A fitted model's guesses for known or invented materials

With ML-HSE06 + spin-orbit coupling, we obtain for a Si₀.₀₆₂₅Ge₀.₈₄₃₇₅Sn₀.₀₉₃₇₅/InAs heterostructure on a (001) InSb substrate (remark: this method failed a lab check) a conduction band offset (InAs relative to Si₀.₀₆₂₅Ge₀.₈₄₃₇₅Sn₀.₀₉₃₇₅) of 0.17 eV.
With ML-HSE06 + spin-orbit coupling, we obtain for a GaSb/Hg₀.₄₃₇₅Zn₀.₁₈₇₅Mg₀.₃₇₅Se heterostructure on a (001) GaSb substrate (remark: this method failed a lab check) a conduction band offset (Hg₀.₄₃₇₅Zn₀.₁₈₇₅Mg₀.₃₇₅Se relative to GaSb) of -0.63 eV.